Estimates, from a fitted model

# ML-estimated atomic volume [Å³]
Zr0.1Gd0.9 is 32.0
ZnAs2H8O10 is 9.91
ZrTe0.5Se2.5 is 24.7
CaCeI4 is 39.2
Nb3O is 14.86
SrNbCl7 is 26.9
ordered K0.5Na1.5O (Ibam) is 15.74
Sr5Al3O9Cl (Pnma) is 15.60
Na6Y2ErC3O12 is 12.69
Li3.12Bi0.1P0.9O4 is 9.88
SbCSeF3 is 18.72
Cs2SbF6 is 20.6
Y2Te4O11 (P21/c) is 14.86
Ca6TiRu2O12 (C2/m) is 12.38
C9K7ClN2O is 20.3
Ti6VSbH4O is 11.38
K2Nd2Te3O10 is 17.47
Ce5(SnAs)2 is 29.0
Ca3Ga4.9Si0.1 is 22.8
SrHClO4 is 13.42
SbCS3OF6 (P-1) is 17.55
K3Ir14Pd20 is 15.59
RbMgGeAs2 is 27.0
GeW2C10I2O10 is 19.67
Gd6Mg3Fe2Te6O27 is 13.79
Zr0.25P0.75SbPd is 19.18
PrMnCr2O8 is 13.87
K2NiC2O6 (Fdd2) is 13.29
Ba4Te6Cl6O13 (P-1) is 20.3
TiSe3O8 is 13.62
H3CrC5N3O is 13.15
Al1.97Ga0.03O3 is 8.62